Output of a DFT surrogate for known or invented materials.

crystal	space group	theory	σ_abs/V for a small spherical nanoparticle in water at λ = 700–1350 nm [μm²/μm³]
Ag2Ga3NiSc3	P-62m, No. 189	ML-DFT (r2SCAN)	4.81